Estimated by a model fitted to DFT

Hf0.5Zr0.5O2 in hafnia's polar orthorhombic form, with Hf and Zr in alternate (001) planes, mobile interstitial S [0]
functional: ML-estimated r2SCAN
hopping barrier for long-range diffusion: 0.87 eV

HfSiO4 [I41/amd], Ag interstitial [+2], zircon-type
functional: ML-HSE06
migration barrier: 0.3 eV

ZnS [F-43m], mobile interstitial Pt in charge state +2, zinc-blende
functional: ML-predicted r2SCAN
activation energy for migration: 0.92 eV

LiTaO3 [R3c], Fe on interstitial sites [+1], rhombohedral
functional: ML-estimated HSE06
migration enthalpy: 1.19 eV